Surrogate-model predictions

Compound	Space group	System	Method	Remark	Result
4H-SiC	P63mc	carbon-site vacancy next to a substitutional phosphorus impurity at the silicon site (V(C)–P(Si))	ML-HSE	-	binding energy of the complex for P(Si)[+1] + V(C)[−1] ⇌ (P(Si)-V(C))[0] (positive means attraction) 1.98 eV
ZnO	P63mc	C migration by the interstitial mechanism, wurtzite, charge 0	ML-r²SCAN	-	migration barrier 1.38 eV
Cu2O	Pn-3m	Ti on Cu's site next to interstitial Na	ML-HSE	-	binding energy of the complex for EF at the VBM (positive means attraction) -0.48 eV
BN	F-43m	potassium hopping between interstitial positions, zinc-blende, singly positive	surrogate r²SCAN	-	migration barrier 1.73 eV
alpha-quartz SiO2	P3221	Ga on Si's site next to interstitial vanadium (V, which isn't a vacancy)	ML-predicted HSE	shallow levels aren't counted	(0/−1) thermodynamic transition level above the valence band edge 6.58 eV
HfO2	P21/c	vacancy-assisted diffusion of substitutional yttrium on hafnium sites, monoclinic, net charge -5	surrogate HSE	-	migration barrier 2.72 eV
YOF	R-3m	nitrogen hopping between interstitial positions, rhombohedral, singly negative	ML-estimated r²SCAN	-	migration barrier 1.5 eV
hafnon (HfSiO4)	-	substitutional zirconium impurity at the hafnium site next to a substitutional rhenium impurity at the hafnium site (Zr(Hf)–Re(Hf))	estimated HSE	-	binding energy of the complex for EF at the VBM (positive means attraction) -0.18 eV
monoclinic ZrO2	P21/c	substitutional tellurium impurity at the oxygen site next to a substitutional calcium impurity at the zirconium site (Te(O)–Ca(Zr))	surrogate HSE	shallow levels aren't counted	(0/−2) thermodynamic transition level above the valence band edge 2.47 eV
InGaZnO4	P2/m	substitutional titanium impurity at the gallium site next to a substitutional sodium impurity at the zinc site (Ti(Ga)–Na(Zn)), an ordered alloy	surrogate HSE	-	binding energy of the complex for Na(Zn)[0] + Ti(Ga)[+1] ⇌ (Na(Zn)-Ti(Ga))[+1] (positive means attraction) 0.17 eV
HfZrO4	Pc	substitutional zinc impurity at the hafnium site next to a substitutional manganese impurity at the zirconium site (Zn(Hf)–Mn(Zr)), an ordered alloy	ML-HSE	shallow levels aren't counted	(+1/0) thermodynamic transition level above the valence band edge 1.01 eV
W	Im-3m	As migration by the vacancy mechanism, bcc, on W's site, paired with a vacancy of W	ML-r²SCAN	-	migration barrier 2.09 eV
C	Fd-3m	molybdenum on a lattice site next to gold on a lattice site (Mo(C)–Au(C))	ML-estimated HSE	-	binding energy of the complex for Au(C)[0] + Mo(C)[+1] ⇌ (Au(C)-Mo(C))[+1] (positive means attraction) 5.37 eV
Si-I	-	phosphorus on a lattice site next to lanthanum on a lattice site (P(Si)–La(Si))	ML-HSE	-	binding energy of the complex for neutral defects (positive means attraction) 1.63 eV
zinc-blende GaAs	F-43m	P on Ga's site next to S on As's site	ML-HSE	-	binding energy of the complex for neutral defects (positive means attraction) 0.84 eV
corundum (Al2O3)	-	substitutional tin impurity at the aluminum site next to a substitutional carbon impurity at the aluminum site (Sn(Al)–C(Al))	ML-estimated HSE	-	binding energy of the complex for C(Al)[−3] + Sn(Al)[−1] + e⁻ ⇌ (C(Al)-Sn(Al))[−5] (positive means attraction) 1.89 eV
MgO	Fm-3m	lithium at an interstitial site next to a substitutional titanium impurity at the magnesium site (Li(i)–Ti(Mg))	ML-HSE	-	binding energy of the complex for Ti(Mg)[+1] + Li(i)[+1] ⇌ (Ti(Mg)-Li(i))[+2] (positive means attraction) -0.38 eV
quartz-type GeO2	-	substitutional sulfur impurity at the oxygen site next to a substitutional copper impurity at the germanium site (S(O)–Cu(Ge))	ML-estimated HSE	shallow levels aren't counted	(−1/−2) thermodynamic transition level above the valence band edge 4.39 eV
rutile SnO2	P42/mnm	C on O's site next to a vacancy of O	estimated HSE	-	binding energy of the complex for EF at the VBM (positive means attraction) -2.96 eV
anatase (TiO2)	-	substitutional tin impurity at the titanium site next to a substitutional silicon impurity at the oxygen site (Sn(Ti)–Si(O))	ML-estimated HSE	-	binding energy of the complex for Si(O)[+2] + Sn(Ti)[0] ⇌ (Si(O)-Sn(Ti))[+2] (positive means attraction) 0.33 eV
monoclinic Ga2O3	-	chlorine at an interstitial site next to a substitutional aluminum impurity at the gallium site (Cl(i)–Al(Ga))	estimated HSE	shallow levels aren't counted	(+1/0) thermodynamic transition level above the valence band edge 2.77 eV
2H-MoS2	P63/mmc	substitutional zinc impurity at the molybdenum site next to a substitutional selenium impurity at the sulfur site (Zn(Mo)–Se(S))	ML-predicted HSE	-	binding energy of the complex for Se(S)[0] + Zn(Mo)[−1] ⇌ (Se(S)-Zn(Mo))[−1] (positive means attraction) 0.15 eV
zinc blende InP	-	substitutional tantalum impurity at the indium site next to a substitutional cadmium impurity at the indium site (Ta(In)–Cd(In))	ML-estimated HSE	shallow levels aren't counted	(+1/0) thermodynamic transition level above the valence band edge 1.26 eV
zinc-blende ZnSe	F-43m	As on Se's site next to a vacancy of Se	ML-HSE	shallow levels aren't counted	(+1/−1) thermodynamic transition level above the valence band edge 1.69 eV
cubic Y2O3	Ia-3	substitutional tungsten impurity at the yttrium site next to a substitutional nitrogen impurity at the oxygen site (W(Y)–N(O))	estimated HSE	shallow levels aren't counted	(+2/+1) thermodynamic transition level above the valence band edge 2.63 eV
diamond-cubic Ge	Fd-3m	interstitial C next to interstitial H	ML-predicted HSE	-	binding energy of the complex for neutral defects (positive means attraction) 2.31 eV
β-Si3N4	P63/m	La on Si's site next to Y on Si's site	ML-estimated HSE	shallow levels aren't counted	(+2/+1) thermodynamic transition level above the valence band edge 0.03 eV
cubic Sc2O3	Ia-3	As on O's site next to Se on O's site	estimated HSE	-	binding energy of the complex for As(O)[+2] + Se(O)[0] ⇌ (As(O)-Se(O))[+2] (positive means attraction) 1.33 eV
sinoite (Si2N2O)	-	substitutional rhenium impurity at the silicon site next to antisite nitrogen on the oxygen sublattice (Re(Si)–N(O))	ML-estimated HSE	shallow levels aren't counted	(+1/0) thermodynamic transition level above the valence band edge 2.06 eV
CoSi2	Fm-3m	vacancy-assisted diffusion of substitutional palladium on silicon sites, fluorite-type	ML-r²SCAN	-	migration barrier 1.9 eV
In2O3	Ia-3	hafnium hopping between interstitial positions, bixbyite, doubly positive	ML-r²SCAN	-	migration barrier 1.96 eV
wurtzite AlN	P63mc	Si on Al's site next to interstitial Mn	estimated HSE	shallow levels aren't counted	(+2/+1) thermodynamic transition level above the valence band edge 2.58 eV